Machine-learning estimates, not calculations

Crystal; Functional; Remark; Work of separation [J/m²]
β-W(110)/Lu2Ti2O7(110) stack; ML-estimated r2SCAN+rVV10; this method failed a lab check: work of separation; 1.99
I41/amd Mo2N(001) on I41md NbAs(001); ML-estimated r2SCAN+rVV10; -; 4.06
ZrGe(001)/SrY2O4(100) stack; ML-estimated r2SCAN+rVV10; this method failed a lab check: work of separation; 1.11
P4/mmm TiAl(001) on I41/amd Sn(110); ML-estimated r2SCAN+rVV10; -; 3.2
Cu3Au(100)/Pt5Se4(001) stack; ML-estimated r2SCAN+rVV10; -; 2.05
NbGa3(001)/MgI2(0001) stack; ML-estimated r2SCAN+rVV10; this method failed a lab check: work of separation; 0.31
Ta5B6(010)/AlGaN2(010) [wurtzite (10-10)] stack; ML-estimated r2SCAN+rVV10; this method failed a lab check: work of separation; 2.95
F-43m BAs(110) on Pa-3 PtAs2(110); ML-estimated r2SCAN+rVV10; -; 1.99
NiGe(101)/PtIn2(111) stack; ML-estimated r2SCAN+rVV10; -; 1.89
P-3m1 SiTe2(10-10) on I41md NbP(103); ML-estimated r2SCAN+rVV10; -; 1.05
Mg(0001) coating on N-terminated TaN(0001) (tungsten carbide structure); ML-estimated r2SCAN+rVV10; this method has passed no lab check, and failed one on pairs that react; 4.37
I4/mcm Ir3Si(110) on Cmcm ScGe(001); ML-estimated r2SCAN+rVV10; -; 4.56